Approximate values from a learned model for possibly hypothetical materials (not calculations).

ML-HSE06 with spin–orbit coupling predicts that the junction between Al₀.₂₅Ga₀.₇₅As₀.₃₇₅P₀.₆₂₅ and In₀.₇₅Ga₀.₂₅As, strained to InP (001) (remark: this method failed a lab check) has a valence-band edge of Al₀.₂₅Ga₀.₇₅As₀.₃₇₅P₀.₆₂₅ above that of In₀.₇₅Ga₀.₂₅As of -0.15 eV. ML-HSE06 with spin–orbit coupling predicts that the junction between InP₀.₈₇₅Sb₀.₁₂₅ and Al₀.₉₃₇₅Ga₀.₀₆₂₅As₀.₅Sb₀.₅, strained to ZnSe₀.₁₈₇₅Te₀.₈₁₂₅ (110) (remark: this method failed a lab check) has a valence-band edge of InP₀.₈₇₅Sb₀.₁₂₅ above that of Al₀.₉₃₇₅Ga₀.₀₆₂₅As₀.₅Sb₀.₅ of -0.15 eV. ML-HSE06 with spin–orbit coupling predicts that the junction between In₀.₅Ga₀.₅As and In₀.₃₁₂₅Al₀.₆₈₇₅As, strained to In₀.₃₇₅Al₀.₆₂₅As (001) (remark: this method failed a lab check) has a valence-band edge of In₀.₅Ga₀.₅As above that of In₀.₃₁₂₅Al₀.₆₈₇₅As of 0.37 eV. ML-HSE06 with spin–orbit coupling predicts that the junction between In₀.₆₈₇₅Ga₀.₃₁₂₅As and In₀.₅Al₀.₅As₀.₈₁₂₅P₀.₁₈₇₅, strained to GaAs (001) (remark: this method failed a lab check) has a valence-band edge of In₀.₆₈₇₅Ga₀.₃₁₂₅As above that of In₀.₅Al₀.₅As₀.₈₁₂₅P₀.₁₈₇₅ of 0.44 eV. ML-HSE06 with spin–orbit coupling predicts that the junction between In₀.₁₈₇₅Al₀.₈₁₂₅As₀.₁₈₇₅P₀.₈₁₂₅ and In₀.₂₅Ga₀.₇₅P, strained to In₀.₁₈₇₅Ga₀.₈₁₂₅P (001) (remark: this method failed a lab check) has a valence-band edge of In₀.₁₈₇₅Al₀.₈₁₂₅As₀.₁₈₇₅P₀.₈₁₂₅ above that of In₀.₂₅Ga₀.₇₅P of -0.31 eV. ML-HSE06 with spin–orbit coupling gives the junction between In₀.₂₅Al₀.₇₅Sb and In₀.₇₅Al₀.₂₅As₀.₇₅Sb₀.₂₅, strained to InP₀.₈₇₅Sb₀.₁₂₅ (001) (remark: this method failed a lab check) a valence-band edge of In₀.₂₅Al₀.₇₅Sb above that of In₀.₇₅Al₀.₂₅As₀.₇₅Sb₀.₂₅ of 0.35 eV. ML-HSE06 with spin–orbit coupling gives the junction between Zn₀.₀₆₂₅Cd₀.₉₃₇₅Te and Cd₀.₂₅Mg₀.₇₅Te, strained to CdTe (001) (remark: this method failed a lab check) a valence-band edge of Zn₀.₀₆₂₅Cd₀.₉₃₇₅Te above that of Cd₀.₂₅Mg₀.₇₅Te of 0.49 eV. ML-HSE06 with spin–orbit coupling gives the junction between InP₀.₅Sb₀.₅ and AlSb, strained to InAs (001) (remark: this method failed a lab check) a valence-band edge of InP₀.₅Sb₀.₅ above that of AlSb of 0.09 eV.